Machine-learning estimates, not calculations

ZnTe in F-43m, As on Zn's site next to F on Te's site by ML-predicted hybrid DFT (HSE06) (remark: shallow levels aren't counted) => transition level above valence band (0/-2) 1.87 eV